Sc4In3Sn [P4/mmm] was studied in ML-DFT-r2SCAN, where its DOS at the Fermi level equals 0.550 per eV per atom.
Within ML-DFT-r2SCAN, Ag2HgSnO4 [Fmm2, orthorhombic] is found to have a DOS at the Fermi level of 0.0402 per eV per atom.